Learned estimates of DFT results (not first-principles results):

With ML-r²SCAN, we obtain for rhombohedral magnesium lanthanum niobium oxide (Mg2LaNbO6) (space group #146) a band gap Eg neglecting spin-orbit coupling (r2SCAN) of 4.1 eV.
Calculations on KRb5ErAuCl8 (space group P21) with ML-r²SCAN (remark: 4f levels left out) yield a band gap Eg neglecting spin-orbit coupling (r2SCAN) of 4.1 eV.
With ML-r²SCAN, we obtain for orthorhombic Li5IBr4 (space group #74) a band gap Eg neglecting spin-orbit coupling (r2SCAN) of 5.0 eV.
With ML-r²SCAN, we obtain for Ga7InAs8 (space group F-43m) a band gap Eg neglecting spin-orbit coupling (r2SCAN) of 0.7 eV.